At the ML-r²SCAN+rVV10 level, SrCaAgBi2P2Au (space group P-1) shows an interband contribution to ε2 at 1.25 eV of 12.9.
At the ML-r2SCAN level, LiNiRuZn (space group Pmmm) shows an interband contribution to ε2 at 1.25 eV of 35.8.
At the ML-r2SCAN level, La5SnZn2 (space group I4/mcm) shows an interband contribution to ε2 at 1.25 eV of 32.1.
According to ML-r2SCAN, AlCr4Ti (space group R3) has an interband contribution to ε2 at 1.25 eV of 40.6.
According to ML-r2SCAN, Al2Th (space group P6/mmm) has an interband contribution to ε2 at 1.25 eV of 38.0.
According to ML-r2SCAN, Al2AuBi2PV10 (space group Pmmn) has an interband contribution to ε2 at 1.25 eV of 30.2.
According to ML-r²SCAN+rVV10, Co2NiSe6 (space group C2/m) has an interband contribution to ε2 at 1.25 eV of 21.5.
According to ML-r2SCAN, Pd15Sr4Sn (space group P4/mmm) has an interband contribution to ε2 at 1.25 eV of 23.6.
According to ML-r2SCAN, Al8Au5Nb6Ni19 (space group C2/m) has an interband contribution to ε2 at 1.25 eV of 33.8.
According to ML-r2SCAN, Ga2Sb4ScZr (space group P-6m2) has an interband contribution to ε2 at 1.25 eV of 19.8.
At the ML-r2SCAN level, MgZnCu2 (space group P63/mcm) shows an interband contribution to ε2 at 1.25 eV of 14.2.
According to ML-r2SCAN, Hf3Mn4Nb3W8 (space group P6_3/mmc) has an interband contribution to ε2 at 1.25 eV of 43.2.